Machine-learning estimates, not calculations

trigonal La2O3 [#164], migration of the Lu interstitial, hexagonal, triply positive; surrogate HSE06; migration barrier 1.59 eV